Output of a DFT surrogate for real and hypothetical materials (not first-principles results).

We ran ML-HSE06 + SOC on InAs/CdS0.4375Se0.5625 on GaSb(001) (remark: this method failed a lab check) and found that its electron barrier from InAs into CdS0.4375Se0.5625 is 0.36 eV.
We ran ML-HSE06 + SOC on the interface of Si0.0625Ge0.9375 with Ge (substrate: Si0.125Ge0.875(001)) (remark: this method failed a lab check) and found that its electron barrier from Si0.0625Ge0.9375 into Ge is -0.01 eV.
We ran ML-HSE06 + SOC on the interface of AlSb with In0.4375Al0.5625As0.25Sb0.75 (substrate: InP0.5625Sb0.4375(110)) (remark: this method failed a lab check) and found that its electron barrier from AlSb into In0.4375Al0.5625As0.25Sb0.75 is -0.34 eV.
When the interface of Zn0.4375Cd0.5625Se with Al0.125Ga0.875Sb (substrate: CdS0.125Se0.875(001)) is calculated with ML-HSE06 + SOC (remark: this method failed a lab check), the electron barrier from Zn0.4375Cd0.5625Se into Al0.125Ga0.875Sb is 0.63 eV.
We ran ML-HSE06 + SOC on the interface of AlAs0.5625P0.4375 with In0.8125Al0.1875As (substrate: InP(001)) (remark: this method failed a lab check) and found that its electron barrier from AlAs0.5625P0.4375 into In0.8125Al0.1875As is -0.32 eV.
We ran ML-HSE06 + SOC on the interface of CdS with MgSe0.9375Te0.0625 (substrate: InP(110)) (remark: this method failed a lab check) and found that its electron barrier from CdS into MgSe0.9375Te0.0625 is 1.21 eV.
When the interface of In0.125Al0.875As0.25Sb0.75 with Al0.6875Ga0.3125Sb (substrate: AlSb(001)) is calculated with ML-HSE06 + SOC (remark: this method failed a lab check), the electron barrier from In0.125Al0.875As0.25Sb0.75 into Al0.6875Ga0.3125Sb is 0.13 eV.
We ran ML-HSE06 + SOC on ZnO/In0.1875Al0.375Ga0.4375N on AlN(0001) (remark: this method failed a lab check) and found that its electron barrier from ZnO into In0.1875Al0.375Ga0.4375N is 0.25 eV.